Machine-learning estimates, not calculations

| compound | theory | remark | result |
|---|---|---|---|
| film of P4₂/mnm GeO₂(100) on F-43m CuI(100) | ML-predicted r²SCAN+rVV10 | - | work of interfacial separation 0.37 J/m^2 |
| Pm-3m BaMoO3(100) on Pm-3m YPd3(110) | ML-predicted r²SCAN+rVV10 | - | work of interfacial separation 2.26 J/m^2 |
| film of Fm-3m Ir₂P(110) on R-3m LiCoO₂(10-14) | ML-predicted r²SCAN+rVV10 | this method failed a lab check: work of separation | work of interfacial separation 1.52 J/m^2 |
| P63/mmc NbSe2(0001) on Im-3m Na(110) | ML-predicted r²SCAN+rVV10 | - | work of interfacial separation 1.48 J/m^2 |
| film of P2₁/m MoTe₂(001) on 4H SiC(0001)A | ML-predicted r²SCAN+rVV10 | this method failed a lab check: work of separation | work of interfacial separation 0.9 J/m^2 |
| film of I4₁/amd Mo₂N(001) on Cmcm CaTi₂O₄(001) | ML-predicted r²SCAN+rVV10 | - | work of interfacial separation 2.36 J/m^2 |
| P42/mnm CoGa3(001) on I4/mmm WSi2(001) | ML-predicted r²SCAN+rVV10 | - | work of interfacial separation 3.35 J/m^2 |
| film of Cmcm YSi(001) on Cmcm NiB(010) | ML-predicted r²SCAN+rVV10 | - | work of interfacial separation 2.24 J/m^2 |
| film of I4/mmm RbAgO(110) on R-3m KSmS₂(0001) | ML-predicted r²SCAN+rVV10 | - | work of interfacial separation 0.36 J/m^2 |
| film of Ibam Ba₂ZnSb₂(010) on I4/mcm Ba₃SiO₅(001) | ML-predicted r²SCAN+rVV10 | - | work of interfacial separation 0.87 J/m^2 |
| C2/c PrNbO4(22-1) on Fd-3m Ge(110) | ML-predicted r²SCAN+rVV10 | - | work of interfacial separation 1 J/m^2 |
| Si-terminated Ti₃SiC₂(0001) (312 MAX type) covered by Sc(0001) | ML-predicted r²SCAN+rVV10 | this method has passed no lab check, and failed one on pairs that react | work of separation (WoS) 4.15 J/m^2 |
| Pm-3m TmTl(110) on P63/mmc Ta2AlC(0001) | ML-predicted r²SCAN+rVV10 | - | work of interfacial separation 3.17 J/m^2 |
| film of P4/mmm NbRu(111) on Cmcm ScSi(111) | ML-predicted r²SCAN+rVV10 | - | work of interfacial separation 3.46 J/m^2 |
| P63/mmc Re(10-10) on Pm-3m BaZrO3(110) | ML-predicted r²SCAN+rVV10 | this method failed a lab check: work of separation | work of interfacial separation 1.7 J/m^2 |
| film of Fm-3m NiSi₂(111) on Fm-3m Ar(111) | ML-predicted r²SCAN+rVV10 | this method failed a lab check: work of separation | work of interfacial separation 0.18 J/m^2 |